Machine-learning estimates, not calculations

Compound  Functional  Remark  Interface separation energy [J m-2]
CdTe (110) on a BaH2 (011) substrate  surrogate r2SCAN+rVV10  -  1
C2/c Cu6Sn5(001) on C2/m TaAs2(20-1)  surrogate r2SCAN+rVV10  -  1.7
Sc3InN (100) on a Cu2ZnSiS4 (110) substrate  surrogate r2SCAN+rVV10  this method failed a lab check: work of separation  1.2
NbB (001) on a Pt6Si5 (001) substrate  surrogate r2SCAN+rVV10  -  3.7